# Output of a DFT surrogate for known or invented materials (not calculations)

Calculations on amorphous Al41Si32Zn27 oxide with ML-r2SCAN with HSE06's shift (remark: a learned potential made the glass; this method failed a lab check) yield a predicted E_g (Tauc) of 4.60 eV.
With ML-HSE06+D3, we obtain for Bi4BaTe7 (P-3m1) an enthalpy of formation of -0.53 eV per atom.